crystal  symmetry  method  S-wave velocity VS [km s⁻¹]
SrCuTe  P-6m2  ML-r2SCAN meta-GGA  2.2